Machine-learning estimates, not calculations

We ran ML-r2SCAN+rVV10 on tetragonal Ta5Si3(110) deposited on cubic LaPb3(110) and found that its work of separation W_sep is 2.44 J/m2.

We ran ML-r2SCAN+rVV10 on KBr(110) covered by Co(0001) (remark: this method failed a lab check: a work of adhesion's change between two substrates) and found that its work of separation W_sep is 0.49 J/m2.

When tetragonal Ni3P(110) deposited on cubic ScPt3(100) is calculated with ML-r2SCAN+rVV10, the work of separation W_sep is 3.32 J/m2.

When BaF2(110) covered by Ru(0001) is calculated with ML-r2SCAN+rVV10 (remark: this method failed a lab check: a work of adhesion's change between two substrates), the work of separation W_sep is 0.5 J/m2.

When Fd-3m YNi2(100) on P63/mmc NbSe2(0001) is calculated with ML-r2SCAN+rVV10, the work of separation W_sep is 2.15 J/m2.

We ran ML-r2SCAN+rVV10 on hexagonal ZrB2(10-11) deposited on hexagonal LaCu2(10-11) and found that its work of separation W_sep is 2.6 J/m2.

When tetragonal CuAlTe2(110) deposited on cubic Cs2PtCl6(100) is calculated with ML-r2SCAN+rVV10, the work of separation W_sep is 0.15 J/m2.

When cubic Al(100) deposited on tetragonal ZnIn2Se4(001) is calculated with ML-r2SCAN+rVV10 (remark: this method failed a lab check: work of separation), the work of separation W_sep is 0.99 J/m2.

When tetragonal W2B(001) deposited on trigonal NiTe2(0001) is calculated with ML-r2SCAN+rVV10, the work of separation W_sep is 2.76 J/m2.

We ran ML-r2SCAN+rVV10 on R-3m SrCN2(11-20) on Fd-3m Si(100) and found that its work of separation W_sep is 1.15 J/m2.

We ran ML-r2SCAN+rVV10 on tetragonal YSi2(001) deposited on cubic IrP3(100) (remark: this method failed a lab check: work of separation) and found that its work of separation W_sep is 2.01 J/m2.

When rhombohedral CaCO3(0001) deposited on hexagonal MoSe2(0001) is calculated with ML-r2SCAN+rVV10, the work of separation W_sep is 0.28 J/m2.